Machine-learning estimates, not calculations

compound, functional, remark, interfacial work of separation [J m-2]
Be(0001) on Ta2O5(111) (B-type pentoxide structure), ML-r2SCAN+rVV10, this method failed a lab check: a work of adhesion's change between two substrates, 0.73
P63/mmc Zr(0001) on Fm-3m ZrC(100), ML-r2SCAN+rVV10, -, 3
Cd(10-10) (P63/mmc) on top of SrCaSn(100) (Pnma), ML-r2SCAN+rVV10, this method failed a lab check: work of separation, 1.24
Fe(110) on Ti-ended Ti2AlN(0001) (211 MAX structure), ML-r2SCAN+rVV10, "this method has passed no lab check, and failed one on pairs that react", 5.2